Estimated by a model fitted to DFT

formula, method, remark, work of interfacial separation [J m⁻²]
tetragonal Ti₅Te₄(110) grown on hexagonal WSe₂(0001), estimated r²SCAN+rVV10, this method failed a lab check: work of separation, 0.3
β-Ta₂N(101̄0) grown on orthorhombic HfSi(210), estimated r²SCAN+rVV10, -, 3.8
Cmcm ZrGe2(010) on Pm-3n Nb3Sn(100), estimated r²SCAN+rVV10, -, 3.8
bcc Ta(110) grown on α-MoB(001), estimated r²SCAN+rVV10, -, 5.5
fcc Cu(110) grown on cubic MgSe(100), estimated r²SCAN+rVV10, this method failed a lab check: work of separation, 1.1
fluorite-type PtIn₂(111) grown on cubic Si(110), estimated r²SCAN+rVV10, this method failed a lab check: work of separation, 1.8
orthorhombic Zr₃AlN(021) grown on hexagonal Ti(101̄1), estimated r²SCAN+rVV10, -, 4
Pm-3m SrMg(110) on P42/mnm MoO2(001), estimated r²SCAN+rVV10, -, 1.9
bcc Na(100) grown on rhombohedral Ba₂NF(0001), estimated r²SCAN+rVV10, this method failed a lab check: work of separation, 0.4
rock-salt LiH(100) grown on rhombohedral Ba₂NF(011̄2), estimated r²SCAN+rVV10, -, 0.2
rhombohedral RbHoO₂(0001) grown on rhombohedral ZrCl₂(0001), estimated r²SCAN+rVV10, -, 0.2
tetragonal WB(001) grown on tetragonal Hf₂Si(101), estimated r²SCAN+rVV10, -, 4.1